Estimates for ideal, clean interfaces

[ML-r2SCAN+rVV10] Co2MnSn(100)/TbHg(100) interface: W_sep = 3.62 J/m2
[ML-r2SCAN+rVV10] Hf2S(0001)/Au(100) interface: W_sep = 4.43 J/m2
[ML-r2SCAN+rVV10] CrB(111)/YB2(10-11) interface: W_sep = 3.23 J/m2
[ML-r2SCAN+rVV10] LaScO3(100)/La2TiO5(100) interface: W_sep = 1.92 J/m2
[ML-r2SCAN+rVV10] Nb2GaC(0001)/PbTe(111) interface (remark: this method failed a lab check: work of separation): W_sep = 2.6 J/m2
[ML-r2SCAN+rVV10] Nb(110)/Ag5SbS4(010) interface (remark: this method failed a lab check: work of separation): W_sep = 3.02 J/m2
[ML-r2SCAN+rVV10] Pnma LaAsTe(101) on Ibam SiSe2(010): W_sep = 0.27 J/m2
[ML-r2SCAN+rVV10] Fm-3m Al(100) on Pm-3m SrZrO3(110) (remark: this method failed a lab check: work of separation): W_sep = 1.4 J/m2
[ML-r2SCAN+rVV10] KSnAs(10-10)/tetragonal BaTiO3(100) interface: W_sep = 0.95 J/m2
[ML-r2SCAN+rVV10] TiSi2(010) (Cmcm)/MnIr(112) interface: W_sep = 3.92 J/m2
[ML-r2SCAN+rVV10] TaNi2(001)/BaSnF6(10-10) interface (remark: this method failed a lab check: work of separation): W_sep = 0.66 J/m2
[ML-r2SCAN+rVV10] Zr5Te6(11-20)/Rb2PtCl6(110) interface (remark: this method failed a lab check: work of separation): W_sep = 1.1 J/m2
[ML-r2SCAN+rVV10] SiTe2(0001)/Cr2AlC(0001) interface: W_sep = 2.99 J/m2
[ML-r2SCAN+rVV10] Pd2Ge(10-10)/VRh3(100) interface: W_sep = 4.22 J/m2
[ML-r2SCAN+rVV10] NaYS2(0001)/Nd2O2S(0001) interface: W_sep = 0.6 J/m2
[ML-r2SCAN+rVV10] Ni3N(11-21)/RbYS2(0001) interface (remark: this method failed a lab check: work of separation): W_sep = 0.42 J/m2
[ML-r2SCAN+rVV10] Fm-3m Co(110) on R-3m SrZrN2(10-14) (remark: this method failed a lab check: work of separation): W_sep = 2.44 J/m2
[ML-r2SCAN+rVV10] NiSi(001)/MgAg(100) interface: W_sep = 2.5 J/m2
[ML-r2SCAN+rVV10] Pmna PdP2O6(010) on I4/mmm Ba2ZrO4(001): W_sep = 0.69 J/m2
[ML-r2SCAN+rVV10] WC(10-10)/ZnAs(001) interface (remark: this method failed a lab check: work of separation): W_sep = 1.63 J/m2
[ML-r2SCAN+rVV10] TaS3(10-1)/CrB(021) interface: W_sep = 2.77 J/m2
[ML-r2SCAN+rVV10] AgI(110)/RuSi(110) interface: W_sep = 1.19 J/m2
[ML-r2SCAN+rVV10] Nb3Si(110)/AlN(11-20) interface (remark: this method failed a lab check: work of separation): W_sep = 3.17 J/m2
[ML-r2SCAN+rVV10] Bi(01-12)/GaF3(10-14) interface (remark: this method failed a lab check: work of separation): W_sep = 0.4 J/m2
[ML-r2SCAN+rVV10] R-3m CsICl2(10-11) on P63mc CdS(10-10): W_sep = 0.49 J/m2
[ML-r2SCAN+rVV10] ScB2(10−11) with a CuAu(101) overlayer (remark: this method has passed no lab check, and failed one on pairs that react): W_sep = 2.97 J/m2
[ML-r2SCAN+rVV10] C-terminated Ti3AlC(001) with a Re(0001) overlayer (remark: this method has passed no lab check, and failed one on pairs that react): W_sep = 4.52 J/m2
[ML-r2SCAN+rVV10] Hf2Ge(101)/SrCO3(101) interface (remark: this method failed a lab check: work of separation): W_sep = 1.04 J/m2
[ML-r2SCAN+rVV10] AuZn(100)/PdGa(100) interface: W_sep = 2.36 J/m2
[ML-r2SCAN+rVV10] TaSe3(10-2)/LiI(110) interface (remark: this method failed a lab check: work of separation): W_sep = 0.22 J/m2
[ML-r2SCAN+rVV10] Mg-terminated KMgF3(001) with an Au(001) overlayer (remark: this method failed a lab check: a work of adhesion's change between two substrates): W_sep = 0.52 J/m2
[ML-r2SCAN+rVV10] TiAl3(001)/NbIr3(110) interface: W_sep = 5.36 J/m2